compound, method, remark, predicted optical band gap (Tauc) [eV]
amorphous Ta0.83Sn0.17O2.42, ML-r2SCAN with HSE06's shift, a learned potential made the glass; this method failed a lab check, 4.53
amorphous Hf0.66Mg0.19Se0.15, ML-r2SCAN with HSE06's shift, a learned potential made the glass; this method failed a lab check, 2.58
amorphous Te0.78Se0.17Zr0.05, ML-r2SCAN with HSE06's shift, a learned potential made the glass; this method failed a lab check, 0.59
amorphous Te0.76S0.17Ge0.07, ML-r2SCAN with HSE06's shift, a learned potential made the glass; this method failed a lab check, 0.59
amorphous Sr0.68Zr0.22Sc0.1O1.27, ML-r2SCAN with HSE06's shift, a learned potential made the glass; this method failed a lab check, 4.69
amorphous Se0.61Ge0.21As0.18, ML-r2SCAN with HSE06's shift, a learned potential made the glass; this method failed a lab check, 1.61
amorphous Hf40Ti35Zr13Nb12 oxide, ML-r2SCAN with HSE06's shift, a learned potential made the glass; this method failed a lab check, 4.23
amorphous hafnium oxynitride (HfO0.858N0.761), ML-r2SCAN with HSE06's shift, a learned potential made the glass; this method failed a lab check, 3.25
amorphous Ta0.61Hf0.28Ti0.11O2.31, ML-r2SCAN with HSE06's shift, a learned potential made the glass; this method failed a lab check, 4.53
amorphous tantalum aluminum oxynitride (Ta0.87Al0.13O2.031N0.226), ML-r2SCAN with HSE06's shift, a learned potential made the glass; this method failed a lab check, 4.11
amorphous Ta0.74Al0.26O2.24, ML-r2SCAN with HSE06's shift, a learned potential made the glass; this method failed a lab check, 4.77
amorphous silicon aluminum boron oxynitride (Si0.56Al0.38B0.06O0.729N0.701), ML-r2SCAN with HSE06's shift, a learned potential made the glass; this method failed a lab check, 5.11